Estimates, from a fitted model

For each compound: ML-estimated direct gap [electron-volts]; ML-estimated volume per atom [Å^3]; ML-estimated fundamental gap [electron volts]
CaZn2F6: 9.11 12.7 8.75
K2LiPr2ErS6: 3.53 25 3.37
Co2Os2O7: 0.37 10.3 0.41
Mg0.2Cr0.8ReO4: 0.83 10.4 0.72
PbCd6Te10 (space group P3_221, trigonal): 0.98 33 0.80
CsZnFe3PS7: 1.54 22 1.67
RbYZnS3: 3.70 25 3.29
Ba3Ge(BiSe4)2: 1.44 30 0.95
Ba2RuRh6O13: 0.87 12.3 0.91
K3Bi2Cl9: 3.99 30 3.07
ZnS2I: 2.79 27 2.50
AlAgIrS4: 1.63 18.3 1.54
Pb0.58Ca0.42Ti0.995Mn0.005O3: 3.54 12.2 3.46
GeS0.81Se0.19: 1.49 21 1.46
CrTeS4: 1.44 21 1.03
BeSiAs2 (space group I-42d, tetragonal): 2.07 18.7 1.71
K2N2Pd: 1.87 19.8 1.14
Zn2H2W2O9: 4.67 11.8 3.92
Y4ZnP2S2O10: 4.65 13.6 4.21
Sb3H2S3I3Br2: 2.13 28 1.97
As4BaO12Zn: 5.08 13.6 4.11
B6Sb (space group R-3m, rhombohedral): 3.04 10.1 2.89
Ge0.76In0.24S: 1.88 22 1.72
BaCr2Sb4S10: 1.41 23 1.04
La0.73Bi1.27S3: 1.53 25 1.12
Mg0.6Sr0.4Te: 2.96 31 2.98
(CK3NK3)3Sb2I9: 2.82 35 2.40
Fe0.88Pt0.12Se: 0.62 18.5 0.56
Li2TlAuS4 (space group I-4): 1.91 22 1.56
Ba6Sm2Sn6O21: 4.46 14.5 3.91
EuCdCuTe3: 1.29 29 1.28
GeS0.8Se0.2: 1.49 21 1.46